Neural-network predictions for known or invented materials (not first-principles results):

According to ML-r2SCAN, orthorhombic Pd2Zn8V3MnGd3 in Immm has an elastic constant (C33) of 156 GPa.

At the ML-r2SCAN level, tetragonal TaInC2 in P4/mmm shows an elastic constant (C33) of 331 GPa.

At the ML-r2SCAN level, hexagonal HfGaN2 in P6_3mc shows an elastic constant (C33) of 346 GPa.

According to ML-r2SCAN, monoclinic Y5CsS8 in Cm has an elastic constant (C33) of 82 GPa.

According to ML-r2SCAN, orthorhombic ZnRhInSc in Pmmm has an elastic constant (C33) of 155 GPa.

At the ML-r2SCAN level, tetragonal In8MnY2 in P4/mmm shows an elastic constant (C33) of 100 GPa.

According to ML-r2SCAN, Na9Tm7PtO16 in R-3m has an elastic constant (C33) of 167 GPa.

According to ML-r2SCAN, EuInN2 in R-3c has an elastic constant (C33) of 252 GPa.

At the ML-r2SCAN+rVV10 and r2SCAN level, TlHgSe in C2/m shows an elastic constant (C33) of 27 GPa.

At the ML-r2SCAN+rVV10 level, orthorhombic Re2O13Cr2 in Pba2 shows an elastic constant (C33) of 38 GPa.

According to ML-r2SCAN, orthorhombic PtPdSi2 in Cmcm has an elastic constant (C33) of 291 GPa.

According to ML-r2SCAN, orthorhombic ZnPd3Mn2 in Cmmm has an elastic constant (C33) of 204 GPa.

At the ML-r2SCAN level, tetragonal Co4AuSc5 in P4/mmm shows an elastic constant (C33) of 180 GPa.

According to ML-r2SCAN, tetragonal CuFe6V in P4/mmm has an elastic constant (C33) of 231 GPa.

At the ML-r2SCAN level, orthorhombic La3Pu3Si4 in Cmmm shows an elastic constant (C33) of 103 GPa.

According to ML-r2SCAN, Ni2ZnB in Cmcm has an elastic constant (C33) of 304 GPa.